Machine-learning estimates, not calculations

Pnma IrSi(101) on Im-3m Ta(100) was studied in estimated r2SCAN+rVV10, where its work of interfacial separation equals 4.59 J/m2. osmium(0001) deposited on O-terminated PdCoO₂(0001) was studied in estimated r2SCAN+rVV10 (remark: this method has passed no lab check, and failed one on pairs that react), where its work of separation (WoS) equals 3.36 J/m2. Within estimated r2SCAN+rVV10, lutetium monosulfide (100) grown on ceria(110) (remark: this method failed a lab check: work of separation) is found to have a work of interfacial separation of 2.8 J/m2. P213 CoSi(110) on Fm-3m PtSn2(110) was studied in estimated r2SCAN+rVV10, where its work of interfacial separation equals 2.3 J/m2. cerium(001) deposited on Hf-terminated strontium hafnate (010) was studied in estimated r2SCAN+rVV10 (remark: this method failed a lab check: a work of adhesion's change between two substrates), where its work of separation (WoS) equals 1.75 J/m2. Within estimated r2SCAN+rVV10, ThGe(100) grown on SrAgP(101̄0) (remark: this method failed a lab check: work of separation) is found to have a work of interfacial separation of 1.24 J/m2. Within estimated r2SCAN+rVV10, ruthenium dioxide (110) grown on AlGaN₂(110) [wurtzite (10-10)] (remark: this method failed a lab check: work of separation) is found to have a work of interfacial separation of 1.75 J/m2. CaPdF₆(011̄2) grown on bismuth niobate (100) was studied in estimated r2SCAN+rVV10, where its work of interfacial separation equals 0.77 J/m2. Within estimated r2SCAN+rVV10, chrome carbide (100) grown on zinc germanium arsenide (100) (remark: this method failed a lab check: work of separation) is found to have a work of interfacial separation of 2.94 J/m2. beryllium(0001) deposited on V-terminated SrVO₃(001) was studied in estimated r2SCAN+rVV10 (remark: this method has passed no lab check, and failed one on pairs that react), where its work of separation (WoS) equals 1.62 J/m2. NiMnSb(110) grown on ferroelectric orthorhombic zirconia(110) was studied in estimated r2SCAN+rVV10 (remark: this method failed a lab check: work of separation), where its work of interfacial separation equals 1.62 J/m2. Pm-3m CsPbCl3(100) on Pm-3m TlCl(100) was studied in estimated r2SCAN+rVV10, where its work of interfacial separation equals 0.43 J/m2.